Machine-learning estimates, not calculations

According to estimated r²SCAN+rVV10, Fm-3m Ir(110) on I4/mcm Ta2Ni(110) has a work of separation of 6.83 J/m².